Estimates, from a fitted model

ML-estimated total thermal conductivity [W/(m K)]:
GaAs0.1Sb0.9 = 12
Si3PdAs4 = 6.6
Sc0.68Yb1.32Si2O7 = 4.1
CsMgInTe3 = 0.62
Li2Cu2Si4H4O13 = 3.3
Sr2In5P5 (Pnma) = 3.0
orthorhombic CsLu7Te11 (Cmce) = 1.1
Li0.88Ag0.12InSe2 = 2.2
Zr0.98Hf0.02As1.58Se0.39 = 4.4
RbSiSbS4 = 0.9
KTbS4 = 1.8
KSe2Cl9 = 0.69
LaSbLi = 4.9
FeClS = 4.9
K3Ba2Tm3Mo8O30 = 2.2
CaMg(GeO3)2 = 5.4
TbCrSeO6 = 3.9
Ho1.95Ni0.05O3 = 6.8
P3Y = 3.8
Cd2Si = 7.4
CrOCl0.95I0.05 = 8
Sr4EuFe3O10 = 3.3
BeGeP2 = 56
V3Ga2Ag9Te12Se3 = 0.45
Na2RhZr3 = 17
HfZnSb = 18
Fe2Si3 = 11
CaCrBrO2 = 3.2
Sc0.05Bi0.95SbSe3 = 0.55
Mn9CdSnAs8 = 2.5
LiSnH2Ba2O5I = 1.2
DyAgSe2 (R3m) = 0.9